Surrogate-model predictions

crystal, functional, remark, work of separation [J/m²]
Cmmm Ta5B6(010) on P-4m2 InGaSb2(001) [zincblende (100)], estimated r2SCAN+rVV10, this method failed a lab check: work of separation, 1.78
Si-ended Mo₃Si(110) covered by Na(110), estimated r2SCAN+rVV10, "this method has passed no lab check, and failed one on pairs that react", 1.45
Pd₁₃Te₃(111) on a Sb₂Te(0001) substrate, estimated r2SCAN+rVV10, -, 1.99
Fe(111) on a Na(110) substrate, estimated r2SCAN+rVV10, -, 1.22
CuAlTe₂(001) on a cubic CdS(110) substrate, estimated r2SCAN+rVV10, -, 0.46
Ibam Ba2ZnBi2(010) on P2/c InTaO4(010), estimated r2SCAN+rVV10, -, 1.43
Co₂FeAl(111) on a La₂O₂Se(0001) substrate, estimated r2SCAN+rVV10, this method failed a lab check: work of separation, 2.38
I4mm Pb2ZrTiO6(110) [perovskite (100)] on Fd-3m Si(110), estimated r2SCAN+rVV10, -, 1.37
PbTe(100) on a K₂PdCl₄(001) substrate, estimated r2SCAN+rVV10, -, 0.23
Ni(001) on TiSi2(001) (C54 structure), estimated r2SCAN+rVV10, "this method has passed no lab check, and failed one on pairs that react", 5.1
Cu₂O(111) on a CaNb₂O₄(010) substrate, estimated r2SCAN+rVV10, -, 1.42
Nb₂Se(001) on an In(001) substrate, estimated r2SCAN+rVV10, -, 0.86
NiSi(001) on a HoMg(100) substrate, estimated r2SCAN+rVV10, -, 3.33
TiSi(210) on an AgTaF₆(001) substrate, estimated r2SCAN+rVV10, this method failed a lab check: work of separation, 1.1
B₂O₃(01−11) covered by In(101), estimated r2SCAN+rVV10, this method failed a lab check: a work of adhesion's change between two substrates, 0.24
InS(010) on a ScPtSb(110) substrate, estimated r2SCAN+rVV10, -, 1.23